Neural-network predictions for materials that may not exist

Calculations on a native Na interstitial (Na_i) in Na2ScSbS4 in No. 74 with ML-r2SCAN+rVV10 with HSE06 band edges (remark: further charges may be stable) yield a transition level above valence band (+1/0) of 1.86 eV. With ML-HSE06 hybrid DFT, we obtain for a Zn-for-Li substitution in ULi$_{4}$O$_{5}$ in I4/m (remark: further charges may be stable) a transition level above valence band (+1/0) of 2.87 eV. With ML-r2SCAN with HSE06 band edges, we obtain for a Sn-for-As substitution in Ir$_{11}$Ag$_{12}$AsS$_{24}$ in P$\bar{3}$m1 (remark: further charges may be stable) a transition level above valence band (+1/0) of 0.20 eV. Calculations on Ge on Ta's site in GeTa2O6 in Cc with ML-DD-RSH-CAM (remark: further charges may be stable) yield a transition level above valence band (+1/0) of 0.86 eV. Calculations on an As monovacancy in InBAs$_{2}$ in I$\bar{4}$2d with ML-DD-RSH-CAM (remark: further charges may be stable) yield a transition level above valence band (+1/0) of 0.50 eV. With ML-r2SCAN with HSE06 band edges, we obtain for a W-for-Ta substitution in TaSrF$_{7}$ in P2$_{1}$/m (remark: further charges may be stable) a transition level above valence band (+1/0) of 4.64 eV. Calculations on a Mg-for-In substitution in InLaSe$_{2}$ in Fd$\bar{3}$m with ML-DD-RSH-CAM (remark: further charges may be stable) yield a transition level above valence band (+1/0) of 1.15 eV. With ML-HSE06 hybrid DFT, we obtain for a Mn-for-Cu substitution in CuBSe$_{2}$ in Pna2$_{1}$ (remark: further charges may be stable) a transition level above valence band (+1/0) of 1.81 eV. With ML-r2SCAN with HSE06 band edges, we obtain for a Sn-for-In substitution in Al$_{3}$InN$_{4}$ in Cm (remark: further charges may be stable) a transition level above valence band (+1/0) of 3.44 eV. With ML-DD-RSH-CAM, we obtain for antisite P on the Na sublattice in NbNa$_{7}$P$_{4}$ in Pmn2$_{1}$ (remark: further charges may be stable) a transition level above valence band (+1/0) of 1.17 eV. With ML-DD-RSH-CAM, we obtain for O on Pb's site in Ra2ZrB4Pb3O13 in P-3 (remark: further charges may be stable) a transition level above valence band (+1/0) of 1.76 eV. Calculations on an Al-for-Si substitution in SrSiAsP in I2$_{1}$2$_{1}$2$_{1}$ with ML-HSE06 hybrid DFT (remark: further charges may be stable) yield a transition level above valence band (+1/0) of 0.08 eV. Calculations on an In-for-Cd substitution in CdCu$_{2}$GeTe$_{3}$S in Cm with ML-r2SCAN+rVV10 with HSE06 band edges (remark: further charges may be stable) yield a transition level above valence band (+1/0) of 0.74 eV. With ML-HSE06 hybrid DFT, we obtain for Ge vacancy in Ca3GeO in Pm-3m (remark: further charges may be stable) a transition level above valence band (+1/0) of 0.42 eV. Calculations on a Mg-for-Li substitution in PdLi$_{2}$O$_{2}$ in Immm with ML-HSE06 hybrid DFT (remark: further charges may be stable) yield a transition level above valence band (+1/0) of 2.28 eV. Calculations on interstitial Te in SnAl$_{4}$Sb$_{2}$Te in P$\bar{4}$2m with ML-DD-RSH-CAM (remark: further charges may be stable) yield a transition level above valence band (+1/0) of 0.40 eV. With ML-DD-RSH-CAM, we obtain for a P monovacancy in Si$_{6}$Ge$_{4}$As$_{5}$P$_{15}$O$_{10}$ in C2 (remark: further charges may be stable) a transition level above valence band (+1/0) of 0.85 eV. With ML-HSE06 hybrid DFT, we obtain for K replacing Cs (K_Cs) in CsTa3O6(SeO3)2 in No. 164 (remark: further charges may be stable) a transition level above valence band (+1/0) of 0.81 eV. With ML-HSE06 hybrid DFT, we obtain for interstitial H in In7GeIrO8 in F-43m (remark: further charges may be stable) a transition level above valence band (+1/0) of 1.43 eV. Calculations on a Mn-for-Mg substitution in MgLi$_{2}$Br$_{4}$ in Cmmm with ML-DD-RSH-CAM (remark: further charges may be stable) yield a transition level above valence band (+1/0) of 1.62 eV. Calculations on Zn vacancy in ZnSnAsP in I212121 with ML-DD-RSH-CAM (remark: further charges may be stable) yield a transition level above valence band (+1/0) of 0.37 eV. With ML-r2SCAN with HSE06 band edges, we obtain for Ge on P's site in BaHfP2 in I-42d (remark: further charges may be stable) a transition level above valence band (+1/0) of 0.39 eV. With ML-DD-RSH-CAM, we obtain for a C-for-O substitution in PbNaB$_{5}$O$_{9}$ in P2$_{1}$/c (remark: further charges may be stable) a transition level above valence band (+1/0) of 3.54 eV. Calculations on a La-for-In substitution in AlInP$_{2}$ in P$\bar{4}$m2 with ML-r2SCAN with HSE06 band edges (remark: further charges may be stable) yield a transition level above valence band (+1/0) of 0.01 eV. With ML-r2SCAN+rVV10 with HSE06 band edges, we obtain for At on S's site in KCuS in Pnma (remark: further charges may be stable) a transition level above valence band (+1/0) of 1.83 eV. Calculations on a Br-for-Se substitution in ZnSe in P6$_{3}$mc with ML-HSE06 hybrid DFT (remark: further charges may be stable) yield a transition level above valence band (+1/0) of 2.47 eV. With ML-HSE06 hybrid DFT, we obtain for a Ni-for-Be substitution in BeCN$_{2}$ in I$\bar{4}$2d (remark: further charges may be stable) a transition level above valence band (+1/0) of 0.57 eV. With ML-DD-RSH-CAM, we obtain for interstitial H in TiGeO4 in I41/amd (remark: further charges may be stable) a transition level above valence band (+1/0) of 4.27 eV. Calculations on a vanadium-for-La substitution in LaOF in R$\bar{3}$m with ML-DD-RSH-CAM (remark: further charges may be stable) yield a transition level above valence band (+1/0) of 3.67 eV. Calculations on a Sn-for-Cd substitution in PdCdF$_{6}$ in R$\bar{3}$ with ML-DD-RSH-CAM (remark: further charges may be stable) yield a transition level above valence band (+1/0) of 4.32 eV. With ML-r2SCAN with HSE06 band edges, we obtain for interstitial N in AlMg$_{3}$N$_{3}$ in P2$_{1}$/c (remark: further charges may be stable) a transition level above valence band (+1/0) of 1.44 eV. With ML-HSE06 hybrid DFT, we obtain for interstitial Co in CoZnGe$_{2}$O$_{6}$ in P$\bar{1}$ (remark: further charges may be stable) a transition level above valence band (+1/0) of 2.84 eV.